ML-DFT-r2SCAN gives Cu4H3NNi7Pt13 (space group P4mm, no. 99) a net magnetization of 0.179 T.
ML-r2SCAN+rVV10 with HSE06 band edges predicts that Sb2Se3(100) on top of Bi4Ge3O12(100) has an E_c(film) - E_c(substrate) of -1.21 eV.